Formula, Space group, System, Theory, Remark, Acceptor ionization energy (1-/0) [eV]
Cs3ZnH5, I4/mcm, B on Zn's site, ML-r2SCAN with HSE06 band edges, further charges may be stable, 3.3
CdGeP2, "I-42d, tetragonal", V_P, ML-r2SCAN with HSE06 band edges, further charges may be stable, 0.7
Mg2TaN3, "C2/m, monoclinic", Co_Mg, ML-DD-RSH-CAM, further charges may be stable, 2.1
ZnIn2Se2S2, "P1, triclinic", N_Se, ML-HSE06, further charges may be stable, 1.2